Neural-network predictions (not first-principles results)

According to ML-r2SCAN+rVV10 with HSE06 band edges, an As atom occupying a S lattice site (AsS) in Ga₂S₃ (gallium(III) sulfide) (space group R3̄m) (remark: further charges may be stable) has a (0/−1) defect level above the top of the valence band of 0.66 eV.

According to ML-HSE06 hybrid DFT, a N interstitial (Nᵢ) in GaN (gallium nitride) (space group P6₃mc) (remark: further charges may be stable) has a (0/−1) defect level above the top of the valence band of 2.53 eV.

According to ML-r2SCAN+rVV10 with HSE06 band edges, Se vacancy in Ag2SnSe3 (space group Cc) (remark: further charges may be stable) has a (0/−1) defect level above the top of the valence band of 0.63 eV.

At the ML-r2SCAN with HSE06 band edges level, a Rb atom occupying a Sr lattice site (RbSr) in InSr₂SbO₆ (space group Imm2) (remark: further charges may be stable) shows a (0/−1) defect level above the top of the valence band of 0.82 eV.

According to ML-DD-RSH-CAM, antisite Au on the S sublattice (AuS) in AuLaBaS₃ (space group P1̄) (remark: further charges may be stable) has a (0/−1) defect level above the top of the valence band of 1.82 eV.

At the ML-HSE06 hybrid DFT level, a Ni atom occupying a Si lattice site (NiSi) in Os₂Si₃ (osmium sesquisilicide) (space group Pbcn) (remark: further charges may be stable) shows a (0/−1) defect level above the top of the valence band of 0.41 eV.

At the ML-HSE06 hybrid DFT level, a Pt atom occupying a Sc lattice site (PtSc) in ScSi₃N₅ (space group P2₁2₁2₁) (remark: further charges may be stable) shows a (0/−1) defect level above the top of the valence band of 1.94 eV.

At the ML-HSE06 hybrid DFT level, a Mg atom occupying a Ga lattice site (MgGa) in AlGa₃As₄ (space group P4̄3m) (remark: further charges may be stable) shows a (0/−1) defect level above the top of the valence band of 0.03 eV.

According to ML-DD-RSH-CAM, an Ir atom occupying a N lattice site (IrN) in WSrON₂ (space group P1) (remark: further charges may be stable) has a (0/−1) defect level above the top of the valence band of 1.34 eV.

According to ML-HSE06 hybrid DFT, a Li atom occupying a Hg lattice site (LiHg) in ZnHgCa₂S₄ (space group I4̄2m) (remark: further charges may be stable) has a (0/−1) defect level above the top of the valence band of 0.50 eV.

At the ML-DD-RSH-CAM level, interstitial H in ZrTiO4 (space group P2/c) (remark: further charges may be stable) shows a (0/−1) defect level above the top of the valence band of 5.02 eV.

According to ML-r2SCAN with HSE06 band edges, a Be atom occupying a B lattice site (BeB) in CaGaO₄B (space group Ccc2) (remark: further charges may be stable) has a (0/−1) defect level above the top of the valence band of 1.85 eV.

According to ML-DD-RSH-CAM, Zn on S's site in CaZnS2 (space group P-4m2) (remark: further charges may be stable) has a (0/−1) defect level above the top of the valence band of 3.74 eV.

At the ML-HSE06 hybrid DFT level, a Cl atom occupying a Se lattice site (ClSe) in ZnCu₂SiSe₂S₂ (space group Fmm2) (remark: further charges may be stable) shows a (0/−1) defect level above the top of the valence band of 1.85 eV.

According to ML-HSE06 hybrid DFT, a vanadium atom occupying a Mg lattice site in Mg₃Se₂S (space group Cc) (remark: further charges may be stable) has a (0/−1) defect level above the top of the valence band of 3.85 eV.

At the ML-r2SCAN with HSE06 band edges level, Nb on Sn's site in La2SnO4 (space group Pnma) (remark: further charges may be stable) shows a (0/−1) defect level above the top of the valence band of 2.72 eV.

At the ML-DD-RSH-CAM level, interstitial H in Al2TiO5 (space group Cmcm) (remark: further charges may be stable) shows a (0/−1) defect level above the top of the valence band of 5.56 eV.

According to ML-HSE06 hybrid DFT, a N atom occupying a Se lattice site (NSe) in HfSe₃ (hafnium triselenide) (space group P2₁/m) (remark: further charges may be stable) has a (0/−1) defect level above the top of the valence band of 0.40 eV.

According to ML-r2SCAN+rVV10 with HSE06 band edges, an interstitial H atom (Hᵢ) in PdSeO₃ (palladium selenite) (space group P2₁/m) (remark: further charges may be stable) has a (0/−1) defect level above the top of the valence band of 1.86 eV.

At the ML-r2SCAN with HSE06 band edges level, a Mn atom occupying a Pu lattice site (MnPu) in PuKTe₄ (space group P4/nbm) (remark: further charges may be stable) shows a (0/−1) defect level above the top of the valence band of 0.34 eV.

According to ML-HSE06 hybrid DFT, Ti on V's site in Zn2V2O7 (space group C2/c) (remark: further charges may be stable) has a (0/−1) defect level above the top of the valence band of 1.03 eV.

According to ML-HSE06 hybrid DFT, a Sc vacancy (VSc) in SnNi₂Sc₂Te (space group I4̄2d) (remark: further charges may be stable) has a (0/−1) defect level above the top of the valence band of 0.08 eV.

At the ML-HSE06 hybrid DFT level, Al on Ge's site in Mg6GeO8 (space group Fm-3m) (remark: further charges may be stable) shows a (0/−1) defect level above the top of the valence band of 0.93 eV.

According to ML-HSE06 hybrid DFT, a Cl atom occupying an In lattice site (ClIn) in InGe₃N₅ (space group P2₁) (remark: further charges may be stable) has a (0/−1) defect level above the top of the valence band of 2.01 eV.

According to ML-HSE06 hybrid DFT, a Li atom occupying a Cd lattice site (LiCd) in Al₂CdTe₄ (space group I4̄) (remark: further charges may be stable) has a (0/−1) defect level above the top of the valence band of 0.21 eV.

According to ML-DD-RSH-CAM, antisite In on the Se sublattice (InSe) in TlInSe₂ (thallium indium diselenide) (space group I4/mcm) (remark: further charges may be stable) has a (0/−1) defect level above the top of the valence band of 1.15 eV.

At the ML-r2SCAN+rVV10 with HSE06 band edges level, an As atom occupying a Se lattice site (AsSe) in SiSe₂ (silicon diselenide) (space group Ibam) (remark: further charges may be stable) shows a (0/−1) defect level above the top of the valence band of 1.58 eV.

At the ML-r2SCAN with HSE06 band edges level, a Na vacancy (VNa) in Pt₂NaS₃ (space group R3̄m) (remark: further charges may be stable) shows a (0/−1) defect level above the top of the valence band of 0.18 eV.

At the ML-r2SCAN with HSE06 band edges level, a N atom occupying an O lattice site (NO) in ULa₆O₁₂ (space group R3̄) (remark: further charges may be stable) shows a (0/−1) defect level above the top of the valence band of 1.67 eV.

At the ML-r2SCAN+rVV10 with HSE06 band edges level, an As atom occupying a Te lattice site (AsTe) in SiTe₂ (silicon ditelluride) (space group P4₂/nmc) (remark: further charges may be stable) shows a (0/−1) defect level above the top of the valence band of 0.46 eV.

According to ML-r2SCAN+rVV10 with HSE06 band edges, Ge vacancy in Ag2CdGeTe4 (space group I-42m) (remark: further charges may be stable) has a (0/−1) defect level above the top of the valence band of 0.47 eV.

According to ML-r2SCAN with HSE06 band edges, antisite N on the Br sublattice (NBr) in Ca₃Sr₂PBrN₃ (space group P2₁) (remark: further charges may be stable) has a (0/−1) defect level above the top of the valence band of 0.55 eV.